Predictions of a model fitted to DFT (not simulated directly):

Crystal; Symmetry; System; Method; Specific surface energy [J m-2]
rhombohedral ordered ZrS₀.₅Te₀.₅; R3m, No. 160; (011̄2) surface; ML-r²SCAN; 1.03